Machine-learning estimates for real and hypothetical materials (not simulated directly).

With ML-r²SCAN, we obtain for the (10-10) surface of NiAgTe2 (space group P-3m1) a surface formation energy of 0.42 J m-2.